Learned estimates of DFT results for possibly hypothetical materials (not simulated directly):

Formula	Space group	System	Functional	Remark	Result
AgZnAs	C2/m	-	ML-DFT-r2SCAN	-	imaginary part of the dielectric constant due to interband transitions at 1.5 eV 8.5
PrPt2(110) (Fd-3m) contact on MgH2(110) (P4_2/mnm), lattice match 3	-	-	ML-r2SCAN+rVV10 with HSE06 band edges	this method failed a lab check; 4f levels left out	p-type Schottky barrier height 3.33 eV
film of Ir(100) (Fm-3m) on Ca2ZnN2(001) (I4/mmm)	-	-	ML-r2SCAN+rVV10	-	interface dipole Δ 3.86 eV
I-4 Cu2ZnGeTe4(001) on I-42d AgInS2(110), fit 4	-	-	ML-r2SCAN+rVV10	-	interface dipole Δ -0.28 eV
Ba3Ca3Se4P2	P-62m	at 300 K	ML-r2SCAN+rVV10	-	coherence contribution to lattice thermal conductivity in percent 8.3
Pt3Zn	Pm-3m	-	ML-DFT-r2SCAN	-	atomisation energy per atom 4.97 eV per atom
Co3SiN	Cmcm	-	ML-DFT-r2SCAN	-	Weiss temperature 44 K
Be13Ir3	P4/mmm	-	ML-DFT-r2SCAN	-	transverse wave speed cT 3.74 km/s